Machine-learning estimates, not calculations

4H-CSi, Ga replacing Si complexed with vanadium replacing Si; ML-HSE; E$_b$ (E$_F$ at midgap, positive = bound) 0.13 eV
monoclinic ZrO2, nearest-neighbour pair of a single O vacancy and a single C atom replacing Zr; ML-HSE06; binding energy for C_Zr(0) + v_O(+2) → C_Zr–v_O(+2) 1.45 eV
o-HfO2 (Pca21), F at a site normally held by O and Na occupying one Hf site side by side; ML-predicted HSE06; binding energy of the complex formed via F_O(+1) + Na_Hf(-3) → F_O–Na_Hf(-2) 1.26 eV
α-quartz SiO2, substitutional Cu on the Si site and the S-on-O substitution on neighbouring sites; surrogate HSE06; binding energy of the complex formed via Cu_Si(+1) + S_O(+1) → Cu_Si–S_O(+2) 6.48 eV